Estimates, from a fitted model

For each compound: ML-estimated Debye temperature [K]; ML-estimated volume per atom [Å³]; ML-estimated heat conductivity [W/(m K)]; ML-estimated heat of formation [eV per atom]; ML-estimated rigidity [GPa]
Ni4Sb11.4Sn0.6 | 260 23 16.2 -0.17 43.0
SrP2Pt2 | 250 17.7 18.0 -0.91 44.6
Ca0.69K0.31Cu3Ru4O12 | 520 10.3 5.8 -1.24 81
Pt6CrMo (space group P4/mmm) | 290 14.7 18.3 -0.21 105
HgCs3Br3Cl | 100 40 0.361 -1.71 5.5
Sm0.02Sr0.98Cl2 | 240 28 1.86 -2.88 14.8
Sn2Sm2La | 210 30 4.81 -0.84 30.8
SnMo | 340 18.9 9.3 -0.01 78
Li0.075Cu0.225TaS2 | 270 18.1 2.27 -1.14 45.4
Fe3YGe2 | 390 15.2 5.4 -0.42 66
LiBrO2 | 240 14.9 2.07 -0.84 13.0
InCa2CuS4 (space group F-43m) | 280 23 1.83 -1.47 20.8
Sr3Ho2Sb6Cu6P2 | 250 22 11.3 -0.71 33.8
AlZn | 350 15.9 142 -0.06 32.0
filled skutterudite Fe4SrP12 | 650 14.2 8.9 -0.53 114
GaVLi5K3Se8 | 200 25 0.91 -1.20 9.8